tetragonal AgAuIn intermetallic (space group P4/nmm, #129), (1 0 1) surface plane | ML-r²SCAN | WF: 4.29 eV